A machine-learned model estimated all of the following values to approximate the stated functional; they are not calculations or measurements. Some random noise has been added.

Estimated relaxed separation work (lower of the values for leaving the impurity on the film or on the substrate) for CoAl(110) deposited over 7.7 atoms of S per square nanometre on Mo-terminated Mo3Si(001) (remark: this method has passed no lab check, and failed one on pairs that react) (estimated r²SCAN+rVV10): 1.8 J/m².
Within the estimated r²SCAN approximation, the dopant segregation energy (best interface site relative to the semiconductor interior, negative if the interface is preferred) for an interface between a-Ti0.8Zr0.2O2 and Ge(001) containing interstitial Ru (remark: an idealized interface; a learned potential made the glass) takes the value 0.1 eV.
Density functional theory with estimated HSE06 puts the attachment energy (one extra neutral interstitial joining a neutral cluster, positive if bound) for the complex formed when the B interstitial joins the Ga3V complex in diamond-cubic germanium (Fd3̄m, no. 227) at about 5.0 eV.
For Pt(111)/VN(001) with a sheet density of 9.8e14 N atoms per cm² between film and substrate (remark: not checked against measurements), we find the estimated r²SCAN relaxed separation energy per unit area to be 0.8 J/m².
Entry for a defect pair of platinum replacing cadmium and an oxygen interstitial defect in CdTe: estimated HSE06 binding energy of the complex (neutral defects, energy cost of separating the pair) = about 1.1 eV.
Applied to the complex formed by a vacancy on the In sublattice and a Ru-on-In substitution in CuAu-I ordered GaInAs2 (modeled as an ordered alloy), estimated HSE06 gives the binding energy for neutral pair from neutral constituents (positive if bound) as 0.0 eV.
The estimated HSE06 number for the complex binding energy (neutral defects, isolated defects minus complex) of B on Ge's site next to Ru on Ge's site in diamond-cubic Ge (Fd-3m) is -0.2 eV.
If you need the pairing energy (positive means attraction) for neutral pair from neutral constituents for a nearest-neighbor Pd_i–Ta_i pair in diamond cubic Si (#227), estimated HSE06 gives 1.50 eV.
